Surrogate-model predictions

InGaZnO4 (P2/m, monoclinic), (N_O + Sc_Ga) complex, ordered arrangement of the alloy atoms; ML-estimated HSE06 (remark: shallow levels aren't counted); (0/1−) acceptor level above the valence band: 2.09 eV
α-Al2O3 (R-3c, rhombohedral), (Ga_Al + Ni_i) complex; ML-predicted HSE06; E_bind (Ga_Al^{0} + Ni_i^{3+} -> (Ga_Al–Ni_i)^{3+}, > 0 is attractive): 0.09 eV